Provenance: each value below was estimated by a machine-learned model emulating the named method, and none was calculated or measured. Some random noise has been added.

The short answer is that the surrogate r2SCAN relaxed adhesion energy (work per area to split the interface, minimized over which surface keeps the impurity) for the Na(110)/corundum-type Al2O3(0001) interface with C at 1.38 monolayer coverage (remark: not checked against measurements) is 0.8 J/m2.
Going by surrogate r2SCAN, the interfacial segregation energy (energy at the preferred interface site, taking the semiconductor interior as zero) for a single Ru interstitial located at the Si(110)/Al boundary (remark: an idealized interface) should be about -3.3 eV.
At the surrogate r2SCAN+rVV10 level, the relaxed film-substrate work of separation for the Sn(100)/Ta-ended TaB2(0001) (aluminium diboride structure) junction incorporating an amount of O equivalent to 1 ML (remark: this method has passed no lab check, and failed one on pairs that react) is 0.4 J/m².
System: the Al(111)/tetragonal zirconia-type HfO2(101) interface with 6.7e14 Ti atoms per square centimetre (remark: not checked against measurements); functional: surrogate r2SCAN; relaxed interfacial work of separation: 1.73 J/m².
Applied to a monovacancy with one Sn substituted in its first shell in Ge after capturing the Ta_i defect (remark: all defects neutral), surrogate HSE06 gives the interstitial-to-cluster binding energy as 2.73 eV.
Modelling the nearest-neighbour pair of substitutional Ag on the Zr site and As on the Zr sublattice in ZrO2 with surrogate HSE06, one finds that the pair binding energy (energy of the isolated neutral defects minus that of the neutral pair) is 3.7 eV.
Density functional theory with surrogate r2SCAN puts the solute segregation energy (energy with the dopant at its preferred interface site less that with it in the semiconductor) for interstitial S where Hf5Ga3 meets Si(001) (remark: an idealized interface) at -2.48 eV.
We consider a single Na interstitial at the plane of contact between Pd and Si(111) (remark: an idealized interface), for which the surrogate r2SCAN dopant segregation energy (best interface site relative to the semiconductor interior, negative if the interface is preferred) is -1.4 eV.
The surrogate r2SCAN result for the interface segregation energy (lowest-energy interface site minus semiconductor bulk site) of O at an interstitial site at the plane of contact between amorphous Al0.6Si0.4O1.7 and Si(001) (remark: an idealized interface; a learned potential made the glass) is -0.83 eV.
At the surrogate HSE06 level, the neutral-pair binding energy for S occupying one O site in the first coordination shell of O at an interstitial site in ZrO2 is about 0.89 eV.
The value we adopt for the surrogate HSE06 interstitial detachment energy (cost of moving the added interstitial far from the cluster, all species neutral) of the Cu interstitial trapped by the Te4V cluster in silicon is about 1.0 eV.
Our surrogate r2SCAN estimate of the film-substrate work of separation (including relaxation, with the impurity remaining on the surface where it is more stable) for the Sn(100)-on-δ-MoN-type MoN(0001) interface carrying H impurities at 1.1e15 cm⁻² (remark: not checked against measurements) is 0.3 J/m2.
